Q: What does ML-r2SCAN with HSE06 band edges give for the LaIr5/ZnO(000-1) metal-semiconductor junction (remark: this method failed a lab check)?
A: The electron barrier is 0.09 eV.